Machine-learning estimates for real and hypothetical materials (not first-principles results)

compound & symmetry & case & theory & effective mass of electrons [m_0] \\
\hline
LaInSeS4 & No. 143 & - & ML-r2SCAN & 0.65 \\
Ni2PtO4 & Pbam & - & ML-r2SCAN & 1.28 \\
ordered MgGe1.25Si0.75O5 & No. 1 & carriers: electrons & ML-HSE06 with spin-orbit coupling where it matters, over all directions & 0.45 \\
Mg3PN & No. 127 & - & ML-r2SCAN & 0.36 \\
PrOF & P21/c & - & ML-r2SCAN & 0.99 \\
Cu8H9C4Br5N4O6 & No. 14 & - & ML-r2SCAN+rVV10 & 2.8 \\
Ba3RaLi7Sb3P2 & No. 2 & carriers: both & ML-HSE06 with spin-orbit coupling where it matters & 0.52 \\
Ni6V2Mo2O17 & R32 & - & ML-r2SCAN+U & 12.4 \\
Rb2SnTe3O12 & No. 2 & - & ML-r2SCAN & 0.41 \\
Ba5Y8Zn4O21 & No. 12 & - & ML-r2SCAN+rVV10 & 1.41 \\
Zn2HfGeO6 & P-1 & - & ML-r2SCAN & 0.36 \\
Hf4GeS4O6 & C2/c & - & ML-r2SCAN+U & 0.84 \\